Estimated by a model fitted to DFT

crystal; symmetry; system; theory; remark; result
rutile GeO2; P42/mnm; N_O-P_Ge complex; surrogate HSE06; -; binding energy (positive if they attract) (between neutral defects) 2.41 eV
wurtzite AlN; P63mc; Sn at a site normally held by Al as a nearest neighbour of a single Zn atom replacing Al; ML-HSE06; -; complex binding energy, Sn_Al(+1) + Zn_Al(0) → Sn_Al–Zn_Al(+1) 0.1 eV
cuprite Cu2O; -; Nb_i in the +2 charge state; ML-estimated r2SCAN; -; migration barrier 0.75 eV
HfO2; Pca21; complex of cadmium on the hafnium site and a nickel interstitial; ML-estimated HSE06; shallow levels aren't counted; E(+1/0) − E_VBM 1.54 eV